tetragonal BaWO4 (space group I41/a, No. 88) by ML-r²SCANh → high-frequency relative permittivity 3.1
monoclinic CsMo2S2(PS4)(P2S7) (space group P2/c, No. 13) by ML-HSE06 hybrid DFT → high-frequency relative permittivity 4.7
AgBiS2 (space group Cmme) by ML-r2SCAN meta-GGA → high-frequency dielectric constant ε∞ (r2SCAN) 14
trigonal YSiSe3 (space group P-31m, No. 162) by ML-r²SCAN and r²SCAN+rVV10 → high-frequency relative permittivity 6.2
tetragonal Y3MoN5 (space group I4/mcm, No. 140) by ML-r2SCAN meta-GGA → high-frequency dielectric constant ε∞ (r2SCAN) 8
KRb3Ni6Se8 (space group Pmc21) by ML-r2SCAN meta-GGA → high-frequency dielectric constant ε∞ (r2SCAN) 7.3
monoclinic LaLu3S6 (space group P21/m, No. 11) by ML-r2SCAN meta-GGA → high-frequency dielectric constant ε∞ (r2SCAN) 6.3
Sr2TiSnN4 (space group Pmn21) by ML-r2SCAN meta-GGA → high-frequency dielectric constant ε∞ (r2SCAN) 5.8
monoclinic SrTeO3F2 (space group P21, No. 4) by ML-r2SCAN meta-GGA → high-frequency relative permittivity 2.9
RbAl(SO4)2 (space group P-3m1) by ML-HSE06 hybrid DFT → high-frequency relative permittivity 2.3
orthorhombic CsCdInS3 (space group Cmcm, No. 63) by ML-HSE06 hybrid DFT → high-frequency relative permittivity 4.8
LaHfTi2NbO10 (space group Cmc21) by ML-r2SCAN meta-GGA → high-frequency dielectric constant ε∞ (r2SCAN) 5.2
rhombohedral Cs5Bi4InSe2S8 (space group R-3m, No. 166) by ML-r2SCAN meta-GGA → high-frequency dielectric constant ε∞ (r2SCAN) 7.0
monoclinic BaAl2ZnSe2S3 (space group P21, No. 4) by ML-HSE06 hybrid DFT → high-frequency relative permittivity 4.7
triclinic Sr9Ca3P4N4 (space group P1, No. 1) by ML-HSE06 hybrid DFT → high-frequency relative permittivity 6.5
monoclinic CrFe4MoO10 (space group C2/c, No. 15) by ML-r²SCAN+U and HSE06 → high-frequency relative permittivity 6.2
tetragonal La4Si2O7Se3 (space group I41/amd, No. 141) by ML-r2SCAN meta-GGA → high-frequency relative permittivity 5.2
Ba2Si3O8 (space group C2/m) by ML-HSE06 hybrid DFT → high-frequency relative permittivity 2.8
Rb2MoWO7 (space group P-1) by ML-r2SCAN meta-GGA → high-frequency relative permittivity 2.9
monoclinic Mg4O(PO4)2 (space group P21/c, No. 14) by ML-r2SCAN meta-GGA → high-frequency dielectric constant ε∞ (r2SCAN) 2.5
rhombohedral WSiP3 (space group R3m, No. 160) by ML-r2SCAN meta-GGA → high-frequency relative permittivity 13
anti-bixbyite Be3P2 by ML-HSE06 hybrid DFT → high-frequency relative permittivity 9
Na3LaBr6 (space group P21/c) by ML-HSE06 hybrid DFT → high-frequency relative permittivity 3.0
BaLa2CuO5 (space group Immm) by ML-r2SCAN meta-GGA → high-frequency relative permittivity 5.1
orthorhombic ScMgON (space group Pca21, No. 29) by ML-HSE06 hybrid DFT → high-frequency relative permittivity 4.6
triclinic Li6CuNd4O10 (space group P-1, No. 2) by ML-HSE06 hybrid DFT → high-frequency relative permittivity 3.8
Ag3InZrTe4 (space group P-43m) by ML-r2SCAN meta-GGA → high-frequency dielectric constant ε∞ (r2SCAN) 7.7
monoclinic KLaGeS4 (space group P21, No. 4) by ML-r²SCAN and r²SCAN+rVV10 → high-frequency relative permittivity 4.6
monoclinic Ca3HgTi8F40 (space group Cm, No. 8) by ML-PBE0 → high-frequency relative permittivity 2.1
triclinic Na6UMo4O18 (space group P-1, No. 2) by ML-HSE06 hybrid DFT → high-frequency relative permittivity 2.8
monoclinic RbMg(NO2)3 (space group Cm, No. 8) by ML-r2SCAN meta-GGA → high-frequency relative permittivity 2.4
Mg3ZnTa2O9 (space group P-3m1) by ML-r2SCAN meta-GGA → high-frequency dielectric constant ε∞ (r2SCAN) 4.1